crystal; method; remark; n-SBH [eV]
cubic zinc sulfide (110) contacted by rhombohedral SrSn₂As₂(0001), fit 2; ML-r²SCAN+rVV10 with HSE06 band edges; this method failed a lab check; 1.10
orthorhombic AlGaN₂(010) [wurtzite (10-10)] contacted by titanium disilicide (010) [Cmcm]; ML-r²SCAN+rVV10 with HSE06 band edges; this method failed a lab check; 1.61
tetragonal BaHfN₂(001) contacted by hexagonal LaZn₅(10-10); ML-r²SCAN+rVV10 with HSE06 band edges; this method failed a lab check; 0.54
P-3m1 TiSe2(0001) on Fm-3m HgF2(100); ML-r²SCAN+rVV10 with HSE06 band edges; this method failed a lab check; 0.20
rhombohedral sodium bismuthate (0001) contacted by cubic cobalt disilicide (111); ML-r²SCAN+rVV10 with HSE06 band edges; this method failed a lab check; -0.54
triclinic HZO(110) [baddeleyite (110)] contacted by hexagonal zirconium(0001), fit 3; ML-r²SCAN+rVV10 with HSE06 band edges; this method failed a lab check; 0.81
rhombohedral gallium oxide (01-12) contacted by tetragonal Ta₂Ni(110); ML-r²SCAN+rVV10 with HSE06 band edges; this method failed a lab check; 0.59
Im-3m W(111) on P-3m1 Sm2O2Se(01-11); ML-r²SCAN+rVV10 with HSE06 band edges; "this method failed a lab check; 4f levels left out"; 0.87
orthorhombic bismuth vanadate (001) contacted by orthorhombic cobalt digermanide (110); ML-r²SCAN+rVV10 with HSE06 band edges; this method failed a lab check; 0.47
tetragonal InGaAs₂(112) [zincblende (110)] contacted by tetragonal tin(110), fit 3; ML-r²SCAN+rVV10 with HSE06 band edges; this method failed a lab check; 0.18
rhombohedral lithium niobate (11-20) contacted by C15 ScNi₂(100); ML-r²SCAN+rVV10 with HSE06 band edges; this method failed a lab check; 0.61
I4/mcm Ta2Si(112) on P63/mmc GaSe(0001); ML-r²SCAN+rVV10 with HSE06 band edges; this method failed a lab check; 0.79
Fm-3m Co2MnSi(110) on P-3m1 La2O3(0001); ML-r²SCAN+rVV10 with HSE06 band edges; this method failed a lab check; 2.06
trigonal strontium metaantimonate (11-20) contacted by hexagonal zirconium(0001); ML-r²SCAN+rVV10 with HSE06 band edges; this method failed a lab check; 0.43
orthorhombic germanium difluoride (101) contacted by cubic lanthanum monosulfide (100); ML-r²SCAN+rVV10 with HSE06 band edges; this method failed a lab check; 1.17
tetragonal Cu₂HgGeS₄(110) contacted by trigonal zirconium ditelluride (0001); ML-r²SCAN+rVV10 with HSE06 band edges; this method failed a lab check; 0.45
trigonal GST(0001) contacted by orthorhombic Ir₂Si(001); ML-r²SCAN+rVV10 with HSE06 band edges; this method failed a lab check; 0.18
ferroelectric orthorhombic zirconia(110) contacted by hexagonal lanthanum(0001), fit 2; ML-r²SCAN+rVV10 with HSE06 band edges; this method failed a lab check; 0.89
ε-ZnO₂H₂(001) contacted by hexagonal rhenium(10-11); ML-r²SCAN+rVV10 with HSE06 band edges; this method failed a lab check; 1.38
cubic calcium sulfide (100) contacted by delafossite PtCoO₂(01-12); ML-r²SCAN+rVV10 with HSE06 band edges; this method failed a lab check; 1.87
monoclinic hafnium oxide (10-1) contacted by tetragonal Sr₂Nb₅O₉(001); ML-r²SCAN+rVV10 with HSE06 band edges; this method failed a lab check; 1.59
P63/mmc Mg(0001) on F-43m GaSb(100), fit 2; ML-r²SCAN+rVV10 with HSE06 band edges; this method failed a lab check; 0.55
rhombohedral barium titanate (11-20) contacted by orthorhombic trinickel boride (010); ML-r²SCAN+rVV10 with HSE06 band edges; this method failed a lab check; 0.31
cubic K₂Pt(111) contacted by cubic titanium nitride (100); ML-r²SCAN+rVV10 with HSE06 band edges; this method failed a lab check; 0.21
P63/mmc PtSn(10-10) on R3m GeTe(11-20); ML-r²SCAN+rVV10 with HSE06 band edges; this method failed a lab check; 0.69
tetragonal zinc fluoride (100) contacted by hexagonal dihafnium sulfide (0001), fit 2; ML-r²SCAN+rVV10 with HSE06 band edges; this method failed a lab check; 0.70
α-BiTaO₄(010) contacted by hexagonal ruthenium(0001); ML-r²SCAN+rVV10 with HSE06 band edges; this method failed a lab check; 1.74
Pm-3n V3Sb(100) on R-3m LaCuO2(01-12), fit 2; ML-r²SCAN+rVV10 with HSE06 band edges; this method failed a lab check; 1.19
orthorhombic strontium carbonate (101) contacted by tetragonal iron palladium (101); ML-r²SCAN+rVV10 with HSE06 band edges; this method failed a lab check; 2.56
monoclinic zinc pyrovanadate (021) contacted by B2 HoMg(110); ML-r²SCAN+rVV10 with HSE06 band edges; "this method failed a lab check; 4f levels left out"; 0.26
orthorhombic distrontium germanide (001) contacted by tetragonal molybdenum dioxide (101); ML-r²SCAN+rVV10 with HSE06 band edges; this method failed a lab check; 0.59
cubic lithium sulfide (110) contacted by hexagonal dysprosium(0001); ML-r²SCAN+rVV10 with HSE06 band edges; "this method failed a lab check; 4f levels left out"; 0.71